Ti12H44Cl12In2N6O4 [P-1]
functional: ML-r²SCAN+rVV10
distance to the next valence band: 0.020 eV

Ti₂AuS₁₀ [P2₁2₁2]
functional: ML-r²SCAN+rVV10
predicted gap slope with log volume: 0.92 eV

ReNiO₄F₅ [Fm3̄m]
functional: ML-r²SCAN+rVV10
highest longitudinal phonon frequency at gamma: 1204 cm-1

CuTa2O6 [C2/m], (111) surface, from the bulk band edges
functional: ML-DFT (r2SCAN)
electron affinity: 5.36 eV

Cs₂I₄Cl₇O₈F₇ [P2₁/c]
functional: ML-r²SCAN+rVV10
elastic constant (C66): 6.4 GPa

ScMnPtSn [Pca2₁]
functional: ML-DFT (r2SCAN)
rms Fermi velocity: 2.83 ×10⁵ m/s

AlCuNi2Ag3 [F-43m]
functional: ML-DFT (r2SCAN)
density: 9.02 g/cm³

RbBi(SCAs)₄ [P2₁2₁2]
functional: ML-DFT (r2SCAN)
vibrational free energy (100 K): 52.1 meV/atom

Cs₂Se₃ [Cmc2₁]
functional: ML-r²SCAN+rVV10 and r²SCAN
hole Frohlich coupling: 4.3

Ti₃BeN₂ [Immm]
functional: ML-DFT (r2SCAN)
vibrational free energy (298 K): 59 meV/atom

Rb4LaCe3S8 [R-3m]
functional: ML-r²SCAN+rVV10
distance to the next valence band of its spin: 0.000 eV

Be₄Sb₅I [I4̄]
functional: ML-hybrid DFT (HSE06)
predicted least direct gap: 1.68 eV